Estimates from a network trained on simulations for possibly hypothetical materials (not calculations):

ScNi2 on top of GaN(000-1) / ML-r2SCAN meta-GGA / interface energy per unit area 0.57 J/m^2